compound	space group	case	functional	remark	result
Ru₄Rh₅	I4/mmm	-	ML-DFT (r2SCAN)	-	predicted band gap 0.00 eV
amorphous C72Si11N10H7 at 2.580 g/cm³	-	-	ML-r²SCAN+rVV10	a learned potential made the glass	Young's modulus E 280 GPa
TiSnO₃	P2₁/m	N_O	ML-hybrid DFT (HSE06)	further charges may be stable	charge-state transition level (1+/0) referenced to the VBM 0.45 eV
Cs₄S₃	P2₁/c	(210) facet, from the bulk band edges	ML-r²SCAN+rVV10	-	ionization energy 2.70 eV